ML-r2SCAN meta-GGA predicts that GdZn3Ga4Ni2Au8 in Immm has an interband contribution to ε$_2$ at 3 eV of 11.

ML-r2SCAN meta-GGA gives monoclinic CaFeB$_2$O$_5$ in P2$_1$/c, no. 14 an intensity of the strongest IR band of 1618 km/mol.